NiSn(BO3)2 [R-3], (10-14) surface by ML-r²SCAN+U → valence band maximum below the vacuum level 7.11 eV
Ga$_{2}$Mo$_{2}$C [P6$_{3}$/mmc] by ML-DFT-r2SCAN → shear modulus 93 GPa
cubic Ag$_{2}$O(110) with a monoclinic Sr$_{2}$Ru$_{3}$O$_{10}$(110) overlayer by ML-r²SCAN+rVV10 with HSE06 band edges (remark: this method failed a lab check) → electron barrier height 0.45 eV
CuIrSr$_{2}$N [P4/mmm] by ML-DFT-PBEsol → predicted electronic band gap 0.00 eV
Al$_{3}$Ti [Pm-3m] by ML-DFT-PBEsol → formation energy per atom -0.39 eV atom⁻¹
Sb [R-3m], dilute Sn impurity by ML-r²SCAN+rVV10 → solution energy E$_{sol}$ (elemental solute reference) 0.05 eV
AgYCaSe$_{3}$ [P2$_{1}$/m] by ML-r²SCAN+rVV10 (remark: without LO-TO splitting) → ω$_{max}$(Γ) 216 cm-1
AgGeAsSe [R3m] by ML-DFT-HSE06 → predicted electronic band gap 0.00 eV
SrO$_{2}$ [P-3m1], vacancy-mediated oxygen self-diffusion, ion charge: -2, path: the easiest by ML-r²SCAN+U+rVV10 on a learned potential's paths → migration energy barrier 0.95 eV
Nb$_{2}$BaSe$_{3}$O$_{3}$ [C2/m] by ML-DFT-r2SCAN (remark: without LO-TO splitting) → ω$_{max}$(Γ) 808 cm-1
Rh$_{4}$SrP$_{2}$ [P4$_{2}$/mnm], (211) surface by ML-r²SCAN+rVV10 → specific surface energy 1.53 J/m2
In0.4375Ga0.5625As0.1875P0.8125/Hg0.0625Mg0.9375S on Ge(110) by ML-HSE06 + SOC (remark: this method failed a lab check) → barrier height for electrons going from In$_{0.4375}$Ga$_{0.5625}$As$_{0.1875}$P$_{0.8125}$ to Hg$_{0.0625}$Mg$_{0.9375}$S 0.14 eV
Fm-3m Ni(110) on R3m MoS2(0001) by ML-r²SCAN+rVV10 (remark: this method failed a lab check) → work of separation 1.62 J/m2
Nb$_{2}$WFeO$_{4}$ [Pmma], (101) surface by ML-DFT-r2SCAN → specific surface energy 1.67 J/m2
Al$_{0.875}$Ga$_{0.125}$As$_{0.625}$P$_{0.375}$/In$_{0.3125}$Ga$_{0.6875}$As heterojunction on InAs(001) by ML-HSE06 + SOC (remark: this method failed a lab check) → barrier height for holes going from Al$_{0.875}$Ga$_{0.125}$As$_{0.625}$P$_{0.375}$ to In$_{0.3125}$Ga$_{0.6875}$As -0.40 eV
tetragonal TeO$_{2}$(110)/monoclinic Ga$_{2}$O$_{3}$(100) by ML-r²SCAN+rVV10 with HSE06 band edges → barrier height for holes going from TeO$_{2}$ to Ga$_{2}$O$_{3}$ 1.18 eV
amorphous Ta79Nb12Bi9 oxide by ML-r²SCAN+rVV10 (remark: a learned potential made the glass) → density 7.22 g/cc
CaSb2 [Pna21] by ML-DFT-r2SCAN (remark: without LO-TO splitting) → ω$_{max}$(Γ) 195 cm-1
FeLi$_{7}$Si$_{3}$N$_{8}$ [P4$_{2}$/nmc], (101) surface by ML-DFT-r2SCAN → valence band maximum below the vacuum level 3.61 eV
CsScSeO [R3m] by ML-r²SCAN+rVV10 → shear modulus 29.6 GPa
ZnSiP$_{2}$ [I-42d], native phosphorus interstitial by ML-r²SCAN with HSE06 band edges (remark: further charges may be stable) → (+1/0) defect level above the top of the valence band 1.01 eV
VTi$_{2}$B$_{6}$ [P6/mmm], (11-21) surface by ML-DFT-r2SCAN → vacuum work function 4.53 eV
La$_{3}$O$_{4}$Cl [P4/mmm] by ML-DFT-HSE06 → formation energy per atom -3.41 eV atom⁻¹
cubic MgTe$_{2}$(110) with a hexagonal TaS$_{2}$(0001) overlayer by ML-r²SCAN+rVV10 with HSE06 band edges (remark: this method failed a lab check) → electron barrier height 1.36 eV